Estimated by a model fitted to DFT

α-quartz GeO2 (P3121), vacancy of Ge next to interstitial Be by estimated HSE06 (remark: shallow levels aren't counted) -> double donor level (+/2+) above E_v 1.08 eV
wurtzite ZnO (P63mc), F on O's site next to Mo on Zn's site by surrogate HSE06 (remark: shallow levels aren't counted) -> transition level (3+/4+) above E_v 0.51 eV